# Learned estimates of DFT results for known or invented materials (not calculations)

Formula	Space group	Case	Method	Remark	Result
triclinic C₆H₃CsN₂O₆	P1̄	at 300 K	ML-DFT-r2SCAN	-	isotopically pure lattice thermal conductivity 1.0 W/(m K)
CePdSi	Pnma	-	ML-DFT-r2SCAN	-	plasma frequency 1.9 eV
CoAl(110)/MoN-terminated MoN(112̄0) (δ-MoN structure)	-	-	ML-r2SCAN+rVV10	this method failed a lab check	work of separation 3.5 J/m²
cubic Au(100)/rhombohedral BaTiF₆(112̄0) interface	-	-	ML-r2SCAN+rVV10 with HSE06 band edges	this method failed a lab check	electron barrier 1.0 eV
Cu₃Au(111)/Al₂O₃(0001) (corundum structure)	-	-	ML-r2SCAN+rVV10 with HSE06 band edges	-	electron barrier 5.3 eV
hexagonal Zr₃₄Al₇In₃Pb₁₄N₁₈	P6₃mc	-	ML-DFT-r2SCAN	-	formation energy -1.1 eV/atom
a-SiScOxNy (Si:Sc = 78:22, O:N = 50:50)	-	-	ML-r2SCAN+rVV10	a learned potential made the glass	Young's modulus 149 GPa
monoclinic Ti₆O₅	C2/m	-	ML-r2SCAN+rVV10	-	formation energy -2.6 eV/atom